Surrogate-model predictions

| crystal | theory | remark | work of separation [J/m²] |
|---|---|---|---|
| In(101) on O-ended PtCoO2(01−11) (delafossite structure) | ML-estimated r2SCAN+rVV10 | this method has passed no lab check, and failed one on pairs that react | 2.1 |
| hexagonal magnesium (0001) covered by tungsten (100) (Im-3m) | ML-estimated r2SCAN+rVV10 | - | 3 |